Calculated results with some random noise added

formula  symmetry  case  theory  remark  result
orthorhombic Si2N2O  -  complex of fluorine at an oxygen site and a missing silicon atom  approximate HSE06  the host may rearrange around F_O–v_Si(0)  0/-1 ionization level above the VBM 2.64 eV
w-AlN  -  first-neighbour pair formed by S substituting for N and an extra N atom between lattice sites  approximate HSE06  the host may rearrange around S_N–N_i(+2)  +2/+1 ionization level above the VBM 1.16 eV
polar orthorhombic HfO2  -  substitutional Sr on the Hf sublattice beside N substituting for O  approximate HSE06  the host may rearrange around N_O–Sr_Hf(+5); N_O–Sr_Hf(+5) may not be converged; the host may rearrange around N_O–Sr_Hf(+3)  +5/+3 level, VBM-referenced 0.8 eV
silicon  -  Bi_Si-Pt_Si pair  approximate HSE06  -  E(+1/0) − E_VBM 0.43 eV
alpha-Al2O3  R-3c  nearest-neighbour pair of one Ga atom in place of a host Al atom and one C atom in place of a host Al atom  approximate HSE06  C_Al–Ga_Al(-1) has rearranged away from the named sites; C_Al–Ga_Al(-4) has rearranged away from the named sites; the host may rearrange around C_Al–Ga_Al(-4); C_Al–Ga_Al(-4) may not be converged  thermodynamic -1/-4 level above the valence band 6.21 eV
wurtzite ZnO  P63mc  Na substituting for Zn directly beside substitutional Cu on the Zn site  approximate HSE06  -  transition level above valence band (0/-1) 0.11 eV
A-type La2O3  -  Hf_La-Hf_La complex  approximate HSE06  -  transition level above valence band (+2/0) 4.33 eV
wurtzite GaN  P63mc  Li on Ga's site next to Sn on Ga's site  approximate HSE06  -  transition level above valence band (+1/0) 0.1 eV
zinc-blende SiGe  -  extra F atom between lattice sites with the Ga_Si substitutional defect as its nearest neighbour, an ordered alloy  approximate HSE06  Ga_Si–F_i(0) can rearrange into a lower defect; Ga_Si–F_i can rearrange into a lower defect  thermodynamic 0/-2 level above the valence band 0.79 eV
monoclinic ZrO2  -  nearest-neighbor pair of Si in place of one Zr atom and Ga replacing a Zr atom  approximate HSE06  the host may rearrange around Ga_Zr–Si_Zr(+1); the host may rearrange around Ga_Zr–Si_Zr(+2)  thermodynamic charge transition level (+2/+1) from the valence band 0.79 eV
4H-SiC  P63mc  vanadium (V, which isn't a vacancy) on Si's site  approximate HSE06 hybrid DFT  -  transition level above valence band (+1/0) 1.51 eV